TaSi2(10-10) (P6422)/SrCO3(100) (Pnma) contact | ML-r2SCAN+rVV10 with HSE06 band edges (remark: this method failed a lab check) | ΦBn: 2.0 eV
Cu(100) (Fm-3m)/InGaSb2(001) (P-4m2) [zincblende (100)] contact | ML-r2SCAN+rVV10 with HSE06 band edges (remark: this method failed a lab check) | ΦBn: 0.1 eV
TiN(100) (Fm-3m)/Te2O5(001) (P21) contact | ML-r2SCAN+rVV10 with HSE06 band edges (remark: this method failed a lab check) | ΦBn: 0.6 eV
HfB2(10-11) (P6/mmm)/HfO2(10-1) (P21/c) contact, coincidence cell 3 | ML-r2SCAN+rVV10 with HSE06 band edges (remark: this method failed a lab check) | ΦBn: 1.7 eV
Fm-3m Pt(111) on Cc Cu2GeSe3(010) | ML-r2SCAN+rVV10 with HSE06 band edges (remark: this method failed a lab check) | ΦBn: -0.1 eV
Pt(100) (Fm-3m)/La2SiO5(010) (P21/c) contact | ML-r2SCAN+rVV10 with HSE06 band edges (remark: this method failed a lab check) | ΦBn: 3.6 eV
ThRh3(110) (Pm-3m)/SiO2(001) (P41212) contact | ML-r2SCAN+rVV10 with HSE06 band edges (remark: this method failed a lab check) | ΦBn: 3.2 eV
Pm-3m SrTl(100) on P-4m2 AlInP2(100) [zincblende (110)] | ML-r2SCAN+rVV10 with HSE06 band edges (remark: this method failed a lab check) | ΦBn: 1.0 eV
Na(110) (Im-3m)/Na3P(0001) (P63/mmc) contact | ML-r2SCAN+rVV10 with HSE06 band edges (remark: this method failed a lab check) | ΦBn: -0.2 eV
NbC(100) (Fm-3m)/ZnS(111)A (F-43m) contact | ML-r2SCAN+rVV10 with HSE06 band edges (remark: this method failed a lab check) | ΦBn: 1.6 eV
Mo2C(101) (Pbcn)/CeO2(111) (Fm-3m) contact | ML-r2SCAN+rVV10 with HSE06 band edges (remark: this method failed a lab check) | ΦBn: 0.8 eV
ErMg(100) (Pm-3m)/CaZnF4(101) (I41/a) contact, coincidence cell 2 | ML-r2SCAN+rVV10 with HSE06 band edges (remark: this method failed a lab check; 4f levels left out) | ΦBn: 0.7 eV
Au(111) (Fm-3m)/Dy2O3(110) (Ia-3) contact | ML-r2SCAN+rVV10 with HSE06 band edges (remark: this method failed a lab check; 4f levels left out) | ΦBn: 3.1 eV
Pm-3m YPt3(100) on Fm-3m Rb2O(111) | ML-r2SCAN+rVV10 with HSE06 band edges (remark: this method failed a lab check) | ΦBn: 1.8 eV
AuSn(10-10) (P63/mmc)/ZnTe(100) (F-43m) contact | ML-r2SCAN+rVV10 with HSE06 band edges (remark: this method failed a lab check) | ΦBn: 1.4 eV
LaZn5(0001) (P6/mmm)/Te2O5(001) (P21) contact | ML-r2SCAN+rVV10 with HSE06 band edges (remark: this method failed a lab check) | ΦBn: 0.4 eV
NiB(111) (Cmcm)/PrAlO3(01-12) (R-3c) contact | ML-r2SCAN+rVV10 with HSE06 band edges (remark: this method failed a lab check; 4f levels left out) | ΦBn: 2.7 eV
AcH2(111) (Fm-3m)/Al4C3(0001) (R-3m) contact | ML-r2SCAN+rVV10 with HSE06 band edges (remark: this method failed a lab check) | ΦBn: 0.4 eV
MoP(0001) (P-6m2)/LaAlO3(110) (Pm-3m) contact | ML-r2SCAN+rVV10 with HSE06 band edges (remark: this method failed a lab check) | ΦBn: 1.0 eV
Hf(0001) (P63/mmc)/FeBO3(0001) (R-3c) contact | ML-r2SCAN+rVV10 with HSE06 band edges (remark: this method failed a lab check) | ΦBn: 0.9 eV
Zr5Ge3(10-10) (P63/mcm)/MgAl2O4(111) (Fd-3m) contact | ML-r2SCAN+rVV10 with HSE06 band edges (remark: this method failed a lab check) | ΦBn: 1.8 eV
Sn(100) (I41/amd)/SnO2(101) (P42/mnm) contact, coincidence cell 3 | ML-r2SCAN+rVV10 with HSE06 band edges (remark: this method failed a lab check) | ΦBn: -0.1 eV
ScPd3(100) (Pm-3m)/CaZn2As2(10-11) (P-3m1) contact | ML-r2SCAN+rVV10 with HSE06 band edges (remark: this method failed a lab check) | ΦBn: 0.8 eV
P63/mmc PdTe(10-10) on Cc Cu2SiS3(010) | ML-r2SCAN+rVV10 with HSE06 band edges (remark: this method failed a lab check) | ΦBn: 1.8 eV